Surrogate-model predictions

| Compound | Case | Theory | Remark | Thermodynamic charge transition level (-2/-4) from the valence band [eV] |
|---|---|---|---|---|
| m-HfO2 | single N interstitial with one N atom in an interstitial position as its nearest neighbour | estimated HSE06 | shallow levels aren't counted | 4.1 |